Machine-learning estimates for materials that may not exist:

compound  symmetry  theory  predicted band gap Eg [eV]
MnHg2Mo3O10  Cm  ML-HSEsol  1.79
NaMo₁₂Pb₄IO₃₀  P2₁/c  ML-HSE06 hybrid DFT  1.77
Rb₅In₄I₉ (rubidium indium iodide)  P4/mmm  ML-HSE06 hybrid DFT  1.97
Ag4TePt7Se16  C2  ML-HSE06 hybrid DFT  0.34
Ni₈Bi₇AsSe₈S₈  R3̄m  ML-HSE06 hybrid DFT  0.12
Cd₃BeS₈ (cadmium beryllium sulfide)  R3  ML-HSE06 with spin-orbit coupling  2.50
Ca₂LaTi₂O₇ (calcium lanthanum titanium oxide)  P4̄m2  ML-HSE06 hybrid DFT  0.00
AgScCl₄ (silver scandium chloride)  C2/m  ML-HSE06 hybrid DFT  3.26
Au2(Se6)(AsCl6)2  Pnma  ML-HSE06 hybrid DFT  2.18
PtCo₅ intermetallic  F4̄3m  ML-HSE06 hybrid DFT  0.00
SrTeSe₂  Pmn2₁  ML-HSE06 hybrid DFT  1.24
BaSb₂S₄  Cmcm  ML-HSE06 hybrid DFT  0.59